We used a machine-learned model to estimate what the named method would give for every value below; these are not calculations or measurements. Some random noise has been added.

Applied to the Pt3In/Si(110) interface with C occupying one Si site (remark: an idealized interface), estimated r2SCAN gives the bulk-to-interface segregation energy as -1.0 eV.
What does estimated r2SCAN give for the segregation energy (dopant energy at the best interface site minus that inside the semiconductor) of an interface between CoSi2 and Ge(110) containing a single Li interstitial (remark: an idealized interface)? about -0.58 eV.
When the Te_Si substitutional defect at the plane of contact between RhO2 (relaxed from COD 1538934) and Si(110) (remark: an idealized interface) is treated with estimated r2SCAN, the interface segregation energy (lowest-energy interface site minus semiconductor bulk site) is -3.4 eV.
Applied to an extra Li atom between lattice sites at the interface of Si(001) with an overlayer of K (bcc) (remark: an idealized interface), estimated r2SCAN gives the interfacial segregation energy as -0.10 eV.
Density functional theory with estimated r2SCAN puts the interfacial dopant segregation energy for the Cu_i defect where K (bcc) meets SiGe(110) (remark: an idealized interface) at -1.6 eV.
